Learned estimates of DFT results (not calculations):

compound & space group & case & method & remark & result \\
\hline
VNb$_{2}$TaTe$_{8}$ & #2 & (10$\bar{1}$) facet & ML-DFT-PBEsol & - & work function 4.9 eV \\
PdNi$_{5}$As$_{6}$ & #65 & - & ML-DFT-r2SCAN & - & plasma frequency 5.0 eV \\
Cu4Zn3Ga2 & P4/mmm & (102) surface & ML-DFT-r2SCAN & - & adsorption energy of H by r2SCAN -0.1 eV \\
Be$_{8}$Mg$_{4}$Te$_{6}$Se$_{2}$SO$_{3}$ & #146 & - & ML-r²SCAN+rVV10 & - & mean lattice thermal conductivity with one isotope of each element at 300 K by the Boltzmann equation in r2SCAN 15 W/(m K) \\
Hg$_{9}$Zn$_{9}$Na$_{32}$Te$_{28}$ & #71 & (103) facet, from the bulk band edges & ML-r²SCAN+rVV10 & - & ionization energy 4.1 eV \\
Ag$_{2}$Y$_{2}$Te$_{3}$Se & #8 & - & ML-r²SCAN+rVV10 & - & shear modulus 24 GPa \\
Rh$_{3}$Pt$_{2}$VY$_{10}$ & #1 & (1$\bar{3}$2) facet & ML-DFT-PBEsol & - & work function 3.1 eV \\
I4/m Nb5Te4(110) on R-3m NaHoS2(10-14) & - & - & ML-r²SCAN+rVV10 with HSE06 band edges & this method failed a lab check; 4f levels left out & electron barrier 1.0 eV \\
1L GeSe in contact with ZrC(100) & - & - & ML-r²SCAN+rVV10 & - & unrelaxed work of separation 1.0 J/m² \\
P6$_{3}$/mmc AuSn(0001) deposited on Fm$\bar{3}$m BaF$_{2}$(111), coincidence cell 2 & - & - & ML-r²SCAN+rVV10 with HSE06 band edges & this method failed a lab check & electron barrier 3.4 eV \\
amorphous CoNbBP alloy (atomic ratio Co:Nb:B:P = 50:23:11:16) & - & - & ML-DFT-r2SCAN & a learned potential made the glass & density 8.0 g/cm³ \\
a-GaCoGeSe (atomic ratio Ga:Co:Ge:Se = 55:18:11:16) & - & - & ML-r²SCAN with HSE06's shift & a learned potential made the glass; this method failed a lab check & estimated Tauc gap 1.5 eV \\
Sc5Si3 on Si(111), with segregated Be & - & - & ML-r²SCAN with HSE06 band edges & this method failed a lab check & electron barrier 0.3 eV \\
SnPa$_{3}$C & #221 & - & ML-optB86b-vdW & - & energy of formation -0.3 eV/atom \\
CoCrMn$_{6}$Si$_{2}$O$_{12}$ & #12 & - & ML-r²SCAN+U+rVV10 & - & estimated band gap 1.8 eV \\
Ge$_{2}$SSe$_{3}$ & #102 & - & ML-DFT-HSE06 & - & estimated band gap 1.8 eV \\